Rough figures, taken from calculations and perturbed at random.

For Au in Ti at 850 K, we find the approximate r2SCAN grain-boundary segregation free energy ΔG$_{seg}$ to be -0.5 eV.
The value we adopt for the approximate r2SCAN grain-boundary segregation free energy ΔG$_{seg}$ of Pd in Ag at 450 K is -0.18 eV.
Modelling Ga in hcp Co at 750 K with approximate r2SCAN, one finds that the grain-boundary segregation free energy ΔG$_{seg}$ is about 0.13 eV.
Checked the approximate r2SCAN grain-boundary segregation free energy ΔG$_{seg}$ for Te dissolved in W at 650 K and got about -2.13 eV.
Question: For Rh dissolved in Ir at 800 K, what is the grain-boundary segregation free energy ΔG$_{seg}$ in approximate r2SCAN? Answer: -0.06 eV.
When S dissolved in Al at 600 K is treated with approximate r2SCAN, the grain-boundary segregation free energy ΔG$_{seg}$ is about -1.21 eV.
Method: approximate r2SCAN; property: grain-boundary segregation free energy ΔG$_{seg}$; structure: Zn dissolved in Rh at 450 K; value: -0.25 eV.
System: H in Pd at 550 K; functional: approximate r2SCAN; grain-boundary segregation free energy ΔG$_{seg}$: -0.22 eV.
The grain-boundary segregation free energy ΔG$_{seg}$ obtained with approximate r2SCAN for K in Ru at 400 K is -0.80 eV.
For Li dissolved in Al at 800 K, the approximate r2SCAN grain-boundary segregation free energy ΔG$_{seg}$ is about 0.1 eV.
Within the approximate r2SCAN approximation, the grain-boundary segregation free energy ΔG$_{seg}$ for Sr dissolved in Pd at 400 K takes the value -1.17 eV.
The approximate r2SCAN prediction for the grain-boundary segregation free energy ΔG$_{seg}$ of Ga dissolved in Al at 450 K is -0.32 eV.
